Surrogate-model predictions

surrogate r2SCAN+rVV10 gives Fm-3m TiN(100) on Pm-3m TmTl(110) a work of interfacial separation of 1.64 J m-2.
surrogate r2SCAN+rVV10 predicts that Fd-3m PrPt2(110) on Fd-3m MgSc2S4(110) (remark: this method failed a lab check: work of separation) has a work of interfacial separation of 1.94 J m-2.
surrogate r2SCAN+rVV10 predicts that tetragonal titanium aluminide (001)/orthorhombic bismuth trifluoride (010) (remark: this method failed a lab check: work of separation) has a work of interfacial separation of 3.35 J m-2.
surrogate r2SCAN+rVV10 predicts that tetragonal CoPt (001)/tetragonal tantalum phosphide (103) has a work of interfacial separation of 4.12 J m-2.